Approximate values from a learned model for known or invented materials (not simulated directly).

ScGaNi$_{3}$Sn$_{4}$Pd$_{5}$ (space group C2/m)
functional: ML-r²SCAN
interband part of Im ε(ω) at a photon energy of 1 eV: 33.8

SrNiSi$_{3}$ (space group I4mm)
functional: ML-r²SCAN
density ρ: 4.50 g/cc

ZrScCN (space group Imma)
functional: ML-PBEsol
average volume per atom: 12.1 A^3/atom

a-Ta–Si–C–H (22 at.% Ta, 29 at.% Si, 33 at.% C and 16 at.% H, 1.835 g/cm3)
functional: ML-r2SCAN+rVV10
remark: a learned potential made the glass; the potential biases the coordination
mean coordination: 4.2

Sc$_{2}$Ni$_{3}$AlSi$_{4}$ (space group P$\bar{4}$m2)
functional: ML-r²SCAN
unscreened plasma energy (minimum over polarisation directions): 2.64 eV

GaSiO (space group P4/nmm)
functional: ML-r²SCAN
66 component of the elastic stiffness tensor in Voigt notation: 65.3 GPa

AgInSeS (space group Cc)
functional: ML-r²SCAN
polaron effective mass m*$_{p}$ (electron): 0.101 m_0

Ti3Al (space group Cmcm)
functional: ML-r²SCAN
interband part of Im ε(ω) at a photon energy of 2 eV: 23.5